Calculated results with some random noise added

| compound | case | method | remark | binding energy when E_F lies at the host's own trapped hole's level [eV] |
|---|---|---|---|---|
| monoclinic HfO2 | complex of F in place of one O atom and S on the O site | approximate HSE06 | F_O–S_O(+7) is lower with its parts further apart; F_O–S_O(+7) may not be converged; S_O(+8) may not be converged; a level of F_O–S_O may be missing | -2.39 |